{"formula": "a-Al₀.₄₃Sc₀.₃₅Hf₀.₁₅Si₀.₀₇OxNy (N/(N+O) = 0.5)", "xc": "ML-r2SCAN+rVV10", "remark": "a learned potential made the glass", "mass density (ρ) [g/cm3]": 4.59}